orthorhombic GeS(001)/monoclinic BaBiO3(111) junction; ML-r2SCAN+rVV10; interface dipole (ID): 0.35 eV
monoclinic HfTe3(101)/cubic ScPtSb(110) junction; ML-r2SCAN+rVV10; interface dipole (ID): 0.65 eV
Fm-3m Xe(100) on P-3m1 BaMg2P2(10-11); ML-r2SCAN+rVV10; interface dipole (ID): -0.41 eV
P42/mnm IrO2(100) on Pa-3 RuS2(100); ML-r2SCAN+rVV10; interface dipole (ID): 1.43 eV
tetragonal InGaP2(100) [zincblende (110)]/hexagonal SrIn2P2(10-10) junction; ML-r2SCAN+rVV10; interface dipole (ID): 1.08 eV
Fm-3m NaCl(100) on Pnma SrH2(100); ML-r2SCAN+rVV10; interface dipole (ID): -0.74 eV
Pm-3m NiAl(111) on Pm-3m BaSnO3(110), fit 2; ML-r2SCAN+rVV10; interface dipole (ID): -0.23 eV
ZrSi2-type HfGe2(021)/cubic AlAs(110) junction; ML-r2SCAN+rVV10; interface dipole (ID): 0.29 eV
rock-salt NaI(100)/rhombohedral KNdS2(10-14) junction; ML-r2SCAN+rVV10; interface dipole (ID): 0.33 eV
P21/m In6S7(001) on R-3 La4Ti3O12(0001); ML-r2SCAN+rVV10; interface dipole (ID): 1.70 eV
Pm-3m MgAu(100) on Pmc21 AlInN2(010) [wurtzite (10-10)]; ML-r2SCAN+rVV10; interface dipole (ID): -0.30 eV
cubic Si(100)/cubic Bi4Si3O12(110) junction; ML-r2SCAN+rVV10; interface dipole (ID): 0.66 eV
hexagonal CdSe(10-10)/Ruddlesden-Popper Ca3Ti2O7(110) junction, fit 3; ML-r2SCAN+rVV10; interface dipole (ID): 1.10 eV
Pm-3m PrMg(110) on R-3m Ba2NF(10-14); ML-r2SCAN+rVV10; interface dipole (ID): 2.55 eV
hexagonal MoTe2(0001)/rhombohedral YOF(0001) junction; ML-r2SCAN+rVV10; interface dipole (ID): 0.00 eV
P42/mnm SnO2(100) on P63/mmc MgMoN2(10-12), fit 2; ML-r2SCAN+rVV10; interface dipole (ID): 1.46 eV
fcc Al(100)/trigonal HfS2(0001) junction; ML-r2SCAN+rVV10; interface dipole (ID): -0.82 eV
hexagonal ZrNi3(10-11)/cubic Cu3TaS4(110) junction; ML-r2SCAN+rVV10; interface dipole (ID): -0.20 eV
cubic LaAlO3(110)/rhombohedral AgScO2(01-12) junction; ML-r2SCAN+rVV10; interface dipole (ID): 0.27 eV
orthorhombic GeS(001)/defect chalcopyrite ZnAl2Se4(100) junction; ML-r2SCAN+rVV10; interface dipole (ID): 0.00 eV
delafossite PtCoO2(0001)/tetragonal ZnF2(100) junction; ML-r2SCAN+rVV10; interface dipole (ID): -1.03 eV
bcc Ta(110)/trigonal MgO2H2(0001) junction; ML-r2SCAN+rVV10; interface dipole (ID): 3.01 eV
orthorhombic ScSi(111)/orthorhombic As2O5(101) junction; ML-r2SCAN+rVV10; interface dipole (ID): -1.41 eV
P-3m1 SiTe2(01-11) on F-43m NbRuSb(100); ML-r2SCAN+rVV10; interface dipole (ID): 0.88 eV